Surrogate-model predictions

## α-quartz SiO2, niobium interstitial migration, q=+2
ML-predicted hybrid DFT (HSE06) results
migration barrier: 0.62 eV

## corundum Al2O3, arsenic interstitial migration, q=0
surrogate DFT (r2SCAN) results
migration barrier: 1.58 eV

## ZnTe, platinum interstitial migration, q=+1
ML-predicted DFT (r2SCAN) results
migration barrier: 0.5 eV

## rhombohedral YOF, yttrium-vacancy-assisted migration of yttrium-site niobium, q=-1
surrogate DFT (r2SCAN) results
migration barrier: 3.43 eV

## polar orthorhombic HfO2, iron interstitial migration, q=+1
estimated DFT (r2SCAN) results
migration barrier: 2.15 eV

## rutile GeO2, oxygen-vacancy-assisted migration of oxygen-site sulfur, q=+2
ML-hybrid DFT (HSE06) results
migration barrier: 2.53 eV

## Ga2O3 (C2/m), Nb migration by the interstitial mechanism, β-phase, charge +2
surrogate hybrid DFT (HSE06) results
migration barrier: 1.3 eV

## ZnO, zinc-vacancy-assisted migration of zinc-site strontium, q=-2
estimated DFT (r2SCAN) results
migration barrier: 1.42 eV

## rhombohedral LiTaO3, nitrogen interstitial migration, q=-1
surrogate hybrid DFT (HSE06) results
migration barrier: 1.01 eV

## GaN (P63mc), W migration by the vacancy mechanism, wurtzite, on Ga's site, paired with a vacancy of Ga, charge 0
ML-DFT (r2SCAN) results
migration barrier: 3.01 eV

## ZnSe, indium interstitial migration, q=+3
ML-predicted DFT (r2SCAN) results
migration barrier: 1.27 eV

## fluorite-type CaF2, fluorine-vacancy-assisted migration of fluorine-site bromine, q=+1
estimated hybrid DFT (HSE06) results
migration barrier: 1.96 eV

## Si, nickel interstitial migration, q=+2
ML-hybrid DFT (HSE06) results
migration barrier: 0.71 eV

## Nb, niobium-vacancy-assisted migration of niobium-site rhenium
ML-estimated DFT (r2SCAN) results
migration barrier: 1.79 eV

## 3C-SiC, nitrogen interstitial migration, q=+2
estimated DFT (r2SCAN) results
migration barrier: 2.48 eV

## wurtzite BeO, tungsten interstitial migration, q=+2
ML-estimated hybrid DFT (HSE06) results
migration barrier: 2.25 eV

## SnO2 (P42/mnm), As migration by the vacancy mechanism, rutile, on O's site, paired with a vacancy of O, charge +1
ML-predicted DFT (r2SCAN) results
migration barrier: 2.56 eV

## diamond-cubic C, sulfur interstitial migration, q=-2
ML-predicted DFT (r2SCAN) results
migration barrier: 3.66 eV

## fluorite-type CoSi2, silicon-vacancy-assisted migration of silicon-site aluminum
ML-DFT (r2SCAN) results
migration barrier: 1.87 eV

## rhombohedral LaAlO3, vanadium interstitial migration, q=+1
ML-estimated hybrid DFT (HSE06) results
migration barrier: 1.62 eV

## garnet Y3Al5O12, tungsten interstitial migration, q=+2
ML-estimated DFT (r2SCAN) results
migration barrier: 1.33 eV

## anatase TiO2, gold interstitial migration, q=+2
surrogate DFT (r2SCAN) results
migration barrier: 1.36 eV

## bixbyite Y2O3, oxygen-vacancy-assisted migration of oxygen-site selenium, q=+2
ML-DFT (r2SCAN) results
migration barrier: 2.07 eV

## MgO, nitrogen interstitial migration, q=-3
ML-estimated hybrid DFT (HSE06) results
migration barrier: 2.09 eV